Estimates, from a fitted model

Columns: ML-estimated E_g [eV]; ML-estimated hardness [HV]
FeEu2O4 is 2.05 669
BaLi2ZrS4 (I-42m) is 3.22 266
Li0.12K0.88InSe2 is 2.52 115
Rb2S0.1Te0.9W3O12 is 3.51 372
Rb0.15Cs0.85PbF3 is 4.51 151
Ba1.655Pb0.069H2.447Cl is 2.62 195
Hg0.96Cd0.04Br is 2.59 27.9
Al1.28Yb0.72SiO5 is 4.32 1168